Surrogate-model predictions

| Crystal | Functional | Remark | Interfacial work of separation [J/m2] |
|---|---|---|---|
| SrMoO₄(001) on a ZnO(112̄0) substrate | ML-estimated r²SCAN+rVV10 | - | 1.26 |
| P4/mmm TiAl(001) on I4/mcm Co2B(101) | ML-estimated r²SCAN+rVV10 | - | 5.29 |
| NbB₂(101̄1) on a CrB₄(100) substrate | ML-estimated r²SCAN+rVV10 | - | 3.95 |
| ZrN(100) on a Pd₃B(001) substrate | ML-estimated r²SCAN+rVV10 | - | 2.61 |
| P63/mmc Cr2AlC(0001) on P2/c MgWO4(010) | ML-estimated r²SCAN+rVV10 | this method failed a lab check: work of separation | 1.48 |
| NbB₂(101̄1) on a Ti₂O(0001) substrate | ML-estimated r²SCAN+rVV10 | - | 4.66 |
| YPt₂(111) on a NdMg₂(111) substrate | ML-estimated r²SCAN+rVV10 | - | 3.15 |
| Zr(0001) on a ZrC(100) substrate | ML-estimated r²SCAN+rVV10 | - | 3 |
| PbTe(100) on a Ca₄Bi₂O(001) substrate | ML-estimated r²SCAN+rVV10 | - | 0.86 |
| SrCN₂(011̄2) on a CuCrO₂(011̄2) substrate | ML-estimated r²SCAN+rVV10 | - | 0.95 |
| Fm-3m Al(110) on P-6m2 NbN(10-10) | ML-estimated r²SCAN+rVV10 | - | 2.45 |
| R-3m RbSmO2(10-14) on Fd-3m Si(110) | ML-estimated r²SCAN+rVV10 | - | 1.01 |
| Pm-3m ErMg(111) on I4/mcm Mo5Si3(101) | ML-estimated r²SCAN+rVV10 | - | 3.43 |
| R-3m Bi3Se4(0001) on Imm2 Cu2SnTe3(101) | ML-estimated r²SCAN+rVV10 | - | 0.46 |
| Fd-3m ZrMo2(111) on Im-3m Cr(111) | ML-estimated r²SCAN+rVV10 | - | 4.49 |
| cubic TaN(100) on a NbIr₃(110) substrate | ML-estimated r²SCAN+rVV10 | - | 4.18 |
| Zr₂Si(001) on a Ti₉Se₂(010) substrate | ML-estimated r²SCAN+rVV10 | - | 3.13 |
| CuAu₃(100) on a cubic PbTiO₃(100) substrate | ML-estimated r²SCAN+rVV10 | this method failed a lab check: work of separation | 1.3 |
| Pbam Y4C5(110) on P63/mmc Zr(0001) | ML-estimated r²SCAN+rVV10 | - | 2.94 |
| Pm-3m TmMg(100) on Fm-3m KBr(100) | ML-estimated r²SCAN+rVV10 | this method failed a lab check: work of separation | 0.37 |
| P63/mmc Ta2GaC(0001) on Pnma CoB(110) | ML-estimated r²SCAN+rVV10 | - | 5.36 |
| CaI₂(0001) on a CaF₂(111) substrate | ML-estimated r²SCAN+rVV10 | - | 0.19 |
| IrGe(011) on a BeO(101̄0) substrate | ML-estimated r²SCAN+rVV10 | this method failed a lab check: work of separation | 0.7 |
| Fd-3m YIr2(111) on Pm-3m NbRh3(100) | ML-estimated r²SCAN+rVV10 | - | 4.08 |